At the ML-r2SCAN on a learned potential's paths level, P vacancy migration in ZnBePN3 [Pna2_1] (ion charge: 3, path: the easiest) shows a migration barrier of 2.81 eV.
According to ML-HSE06 on a learned potential's paths, O migration by the vacancy mechanism in SrZrWO6 [P-31c] (charge: -2, path: the easiest) has a migration barrier of 1.13 eV.